A fitted model's guesses for possibly hypothetical materials (not first-principles results)

* mazorite (barium orthophosphate), point defect F_{O}: ML-HSE06 (remark: further charges may be stable) (+1/0) donor level above the valence band 4.79 eV